Surrogate-model predictions

An As–Nb defect pair (As_{O}–Nb_{Hf}) in monoclinic HfO2 (space group P2_1/c) was studied in ML-HSE06 hybrid DFT (remark: shallow levels aren't counted), where its (6+/4+) thermodynamic transition level below the conduction band edge equals 4.28 eV.